# Surrogate-model predictions for real and hypothetical materials (not calculations)

Mg4RhPd in Im-3m by ML-DFT (r2SCAN) → reflectance (550 nm) 56.8 %
Y2SbP in R-3m by ML-DFT (r2SCAN) → hydrostatic bulk modulus 77 GPa
orthorhombic La2PtAu3 in Pmm2, no. 25 by ML-DFT (r2SCAN) → absorption of a small sphere in water (700 to 1350 nm) 8.18 μm²/μm³
Pm-3n V3Sn (111) contact to I-42d CuBS2 (103) by ML-r2SCAN+rVV10 with HSE06 band edges (remark: this method failed a lab check) → hole barrier 1.36 eV
rhombohedral ScYPS in R3m, no. 160 by ML-DFT (r2SCAN) → absorption of a small sphere in water (700 to 1350 nm) 25.7 μm²/μm³
rhombohedral RuSi64 in R-3m, no. 166 by ML-DFT (r2SCAN) → hole mass (in the ab plane) 0.45 m_e
rhombohedral CaNi3(CO3)4 in R32, no. 155 by ML-r2SCAN+U → zero point energy 106 meV/atom
hexagonal Ca5InAl5 in P-6m2, no. 187 by ML-DFT (r2SCAN) → reflectance (650 nm) 57.0 %
orthorhombic HgCd2Te2Se in Cmc2_1, no. 36, Pr(Cd) defect, in the growth regime where the defect forms most readily by ML-r2SCAN+rVV10 with HSE06 band edges (remark: further charges may be stable) → formation energy with Fermi level at valence band top (charge -1) 3.19 eV
tetragonal AgTe8Pt in P4/mcc, no. 124 by ML-DFT-PBEsol → density 8.06 g/cm³
orthorhombic ZrAl2Zn4Pt5Au18 in Cmm2, no. 35 by ML-DFT (r2SCAN) → interband ε2 (0.75 eV) 63
monoclinic Ba3Be2Sb4 in C2/m, no. 12 by ML-r2SCAN+rVV10 → zero point energy 28.0 meV/atom
Ag5TaTe4 in P1 by ML-r2SCAN+rVV10 → states at Fermi level 0.129 per eV per atom
orthorhombic Sr6Ag5Al in Cmmm, no. 65 by ML-DFT (r2SCAN) → interband ε2 (5 eV) 3.18
orthorhombic Sb2S5 (antimony(V) sulfide) in Fdd2, no. 43 by ML-r2SCAN+rVV10 and r2SCAN → total infrared intensity 1982 km/mol
monoclinic Mg6InSc3 in P2_1/m, no. 11 by ML-DFT (r2SCAN) → cohesive energy with spin-orbit coupling 2.55 eV/atom